Surrogate-model predictions

Within ML-predicted r2SCAN+rVV10, B6As(10-11) [R-3m] with a LaRu2(110) [Fd-3m] overlayer (remark: this method failed a lab check: work of separation) is found to have a work of separation of 3.87 J/m².
Within ML-predicted r2SCAN+rVV10, Ta2Ni(110) [I4/mcm] with a WP2(111) [Cmc2_1] overlayer is found to have a work of separation of 4.49 J/m².
Within ML-predicted r2SCAN+rVV10, FeNi3(111) [Pm-3m] with a WN(0001) [P-6m2] overlayer is found to have a work of separation of 5.43 J/m².
RbAgO(110) [I4/mmm] with a Sr4As2O(101) [I4/mmm] overlayer was studied in ML-predicted r2SCAN+rVV10, where its work of separation equals 0.61 J/m².